ML-r2SCAN+rVV10 gives the (011) surface of HfSiSe4 (P21/c) an ionisation energy of 5.93 eV. ML-r2SCAN+rVV10 gives C5H5RhClNO (P-1) a predicted E_gap of 2.05 eV. ML-r2SCAN+rVV10 with HSE06 band edges gives α-SrTa2O6(101)/rock-salt KH(100) a valence band offset Ev(SrTa2O6) − Ev(KH) of -1.58 eV. ML-r2SCAN+rVV10 gives amorphous Nb81La15Si4 oxide (remark: a learned potential made the glass) a formation energy per atom of -3.00 eV atom⁻¹.